Properties predicted by machine learning for materials that may not exist

[ML-r2SCAN] Tb2NiB10 (space group Pbam): ρ_0λ along the best axis = 20.3 ×10⁻¹⁶ Ω m²
[ML-r2SCAN] YBi2Sn (space group I-4m2): ρ_0λ along the best axis = 14.7 ×10⁻¹⁶ Ω m²